Q: What does ML-GGA-PBEsol give for NaYbS2 [R-3m]?
A: The bulk resistivity at room temperature is 50 micro-ohm cm.

Q: What does ML-r2SCAN+rVV10 give for the (0001) surface plane of MgSb$_{2}$I$_{2}$ [R$\bar{3}$m]?
A: The VBM depth below vacuum is 5.0 eV.

Task: estimate the ML-r²SCAN result for Ru-doped Ni at 900 K.
Answer: segregation free energy at grain boundaries (ΔF$_{seg}$) -0.2 eV

Task: estimate the ML-r²SCAN result for MgTa$_{3}$N$_{4}$ [Pm$\bar{3}$m].
Answer: shear modulus G 167 GPa

Task: estimate the ML-r²SCAN result for glassy Ga$_{15.3}$Ge$_{12.7}$Si$_{4.9}$Zn$_{4.5}$O$_{62.6}$ (remark: a learned potential made the glass).
Answer: static relative permittivity 9

Q: What does ML-r²SCAN give for SrGd$_{2}$SeO$_{3}$ [I2$_{1}$3]?
A: The B$_{0}$ is 87 GPa.

Task: estimate the ML-HSE result for Cr$_{10}$Ge$_{3}$Te$_{18}$Se$_{6}$ [Amm2].
Answer: predicted band-gap energy 0.0 eV

Q: What does ML-r2SCAN+rVV10 give for Co(0001) on CaMoO4(112) (scheelite structure) (remark: this method failed a lab check)?
A: The reversible work per unit area to separate the interface into two free surfaces is 0.9 J/m².

Q: What does ML-r²SCAN give for MgSnC6 [P63mc]?
A: The ε$_{inf}$ is 4.7.

Q: What does ML-GGA-PBEsol give for LiAlO2 [P21/c]?
A: The static dielectric constant κ is 6.3.

Q: What does ML-HSE give for a sulfur-on-indium antisite (S$_{In}$) in InAlS$_{3}$ [Cc] (remark: further charges may be stable)?
A: The transition level ε(+1/0) measured from the VBM is 0.8 eV.

Q: What does ML-r²SCAN give for NiBi$_{2}$ on an AlGaN$_{2}$(000$\bar{1}$) substrate?
A: The interface energy per unit area is 1.9 J/m².